Calculated results with some random noise added

formula; space group; system; method; remark; result
hexagonal lanthanum sesquioxide; -; diffusion of interstitial Zr, +2 charge state, unpaired electrons: 2; approximate r2SCAN; -; E_m in the (0 0 1) plane 1.88 eV
zinc-blende gallium monophosphide; -; diffusion of P-site As via P vacancies, +1 charge state; approximate r2SCAN; -; barrier to long-range migration in three dimensions 2.95 eV
bcc elemental tantalum; -; diffusion of interstitial H; approximate r2SCAN; -; barrier to long-range migration in three dimensions 0.09 eV
rock-salt magnesium monoxide; -; diffusion of Mg-site Na via Mg vacancies, -3 charge state; approximate r2SCAN; The guest and the vacancy have formal charges of one sign, so they may repel, and be kept together only by the definition; barrier to long-range migration in three dimensions 1.76 eV
fluorite-type calcium difluoride; -; diffusion of Ca-site Ti via Ca vacancies, neutral; approximate r2SCAN; -; barrier to long-range migration in three dimensions 1.44 eV
α-quartz germanium(IV) oxide; -; diffusion of interstitial Ru, +2 charge state, unpaired electrons: 2; approximate HSE06; "If the spin changes on the way, to 4 unpaired electrons, the barrier in r2SCAN could be as low as 0.44 eV; If the spin changes on the way, to 4 unpaired electrons, the barrier in HSE06 could be as low as 0.42 eV"; migration barrier height along [0 0 1] 0.48 eV
diamond-cubic carbon; -; diffusion of interstitial Mo, neutral; approximate r2SCAN; At the highest saddle the closed shell isn't the lowest electronic state; barrier to long-range migration in three dimensions 3.85 eV
polar orthorhombic hafnium(IV) oxide; -; diffusion of interstitial Li, +1 charge state; approximate r2SCAN; -; migration barrier height along [0 0 1] 0.82 eV
bulk 2H-moly disulfide; -; diffusion of interstitial B, -1 charge state; approximate HSE06; -; E_m in the (0 0 1) plane 1.03 eV
wurtzite zinc monoxide; -; diffusion of interstitial Ta, +3 charge state; approximate r2SCAN; "In r2SCAN a form with the displaced host atom further from the guest, or the host further rearranged, lies up to 0.6 eV below the lowest compact form; In r2SCAN, at the highest saddle, a mostly filled level lies 0.18 eV above the host's conduction edge, so with that method's gap the defect may not hold this charge there"; E_m in the (0 0 1) plane 0.89 eV
monoclinic zirconium(IV) oxide; -; diffusion of interstitial vanadium, +5 charge state; approximate r2SCAN; -; migration barrier height along [1 0 1] 2.53 eV
θ-aluminum(III) oxide; -; diffusion of interstitial Zr, +4 charge state; approximate r2SCAN; "r2SCAN's barrier changed by +0.51 eV from the smaller supercell to the larger, so it may not be converged in the cell's size; In r2SCAN a form with the displaced host atom further from the guest, or the host further rearranged, lies up to 0.3 eV below the lowest compact form"; migration barrier height along [0 1 0] 1.74 eV
4H-carborundum; -; diffusion of interstitial Cl, +1 charge state; approximate r2SCAN; -; E_m in the (0 0 1) plane 1.72 eV
orthorhombic yttrium(III) fluoride; -; diffusion of interstitial He, neutral; approximate r2SCAN; -; migration barrier height along [0 1 0] 0.8 eV
bcc columbium; -; diffusion of Nb-site Mo via Nb vacancies; approximate r2SCAN; -; barrier to long-range migration in three dimensions 0.92 eV
BN; P63/mmc; Cr migration by the interstitial mechanism, hexagonal, charge 0; approximate r2SCAN; "At the highest saddle the closed shell isn't the lowest electronic state; If the spin changes on the way, to 4 unpaired electrons, the barrier in r2SCAN could be as low as 0.35 eV; If the spin changes on the way, to 4 unpaired electrons, the barrier in HSE06 could be as low as 0.19 eV; If the spin changes on the way, to 2 unpaired electrons, the barrier in r2SCAN in the smaller cell could be as low as 1.31 eV"; E_m in the (0 0 1) plane 1.97 eV
zinc-blende gallium monoarsenide; -; diffusion of interstitial Al, +3 charge state; approximate HSE06; -; barrier to long-range migration in three dimensions 0.65 eV
wurtzite aluminium nitride; -; diffusion of interstitial vanadium, +2 charge state, unpaired electrons: 3; approximate r2SCAN; r2SCAN's barrier changed by +0.47 eV from the smaller supercell to the larger, so it may not be converged in the cell's size; E_m in the (0 0 1) plane 2.76 eV
BAs; F-43m; Zn migration by the interstitial mechanism, zinc-blende, charge +2; approximate r2SCAN; -; barrier to long-range migration in three dimensions 1.49 eV
diamond-cubic germanium; -; diffusion of interstitial Ti, +1 charge state, unpaired electrons: 3; approximate r2SCAN; -; barrier to long-range migration in three dimensions 0.9 eV
zircon-type hafnium(IV) silicate; -; diffusion of interstitial Ni, neutral; approximate r2SCAN; -; migration barrier height along [0 0 1] 0.06 eV